Machine-learning estimates, not calculations

PdSi (101)/TiAl (101) stack by surrogate r²SCAN+rVV10 → interface separation energy 3.05 J m⁻²
Pnnm NiSb2(010) on Fd-3m YIr2(111) by surrogate r²SCAN+rVV10 → interface separation energy 2.34 J m⁻²
Fm-3m NaBr(110) on F-43m GaAs(110) by surrogate r²SCAN+rVV10 → interface separation energy 0.6 J m⁻²
CoSn (0001)/BeSe (110) stack by surrogate r²SCAN+rVV10 (remark: this method failed a lab check: work of separation) → interface separation energy 1.13 J m⁻²
Fd-3m MgSc2S4(110) on Cmcm Ta3N5(001) by surrogate r²SCAN+rVV10 → interface separation energy 1.05 J m⁻²
InSe (0001) (P6₃/mmc)/CaMg₂Bi₂ (0001) stack by surrogate r²SCAN+rVV10 → interface separation energy 0.34 J m⁻²
I4/mmm HfH2(101) on Pm-3m ScPt(111) by surrogate r²SCAN+rVV10 → interface separation energy 2.25 J m⁻²
BaSiF₆ (112̄0)/CrGeTe₃ (0001) stack by surrogate r²SCAN+rVV10 → interface separation energy 0.24 J m⁻²
V₃Ge (100)/Nb₂Se₃ (101̄) stack by surrogate r²SCAN+rVV10 → interface separation energy 1.97 J m⁻²
Mo₃Ga (110)/Ir (110) stack by surrogate r²SCAN+rVV10 → interface separation energy 6.65 J m⁻²
Cd (0001)/KLaTe₂ (0001) stack by surrogate r²SCAN+rVV10 (remark: this method failed a lab check: work of separation) → interface separation energy 0.24 J m⁻²
NdB₆ (111)/MgAl₂O₄ (111) stack by surrogate r²SCAN+rVV10 (remark: this method failed a lab check: work of separation) → interface separation energy 2.16 J m⁻²
cubic CdS (111)A/Nd₂O₂S (0001) stack by surrogate r²SCAN+rVV10 → interface separation energy 0.78 J m⁻²
PtSi (101)/Co₂Si (101) stack by surrogate r²SCAN+rVV10 → interface separation energy 4.28 J m⁻²
LaPd₃ (100)/AuBr (001) stack by surrogate r²SCAN+rVV10 (remark: this method failed a lab check: work of separation) → interface separation energy 1.2 J m⁻²
Tm (0001)/LiTl (100) stack by surrogate r²SCAN+rVV10 → interface separation energy 2.04 J m⁻²